Calculated results with some random noise added

Q: What does approximate HSE06 give for C occupying one As site immediately neighbouring one Si atom in place of a host As atom in zinc-blende GaAs?
A: The defect-pair binding energy for C_As(-1) + Si_As(-1) → C_As–Si_As(-2) is 0.03 eV.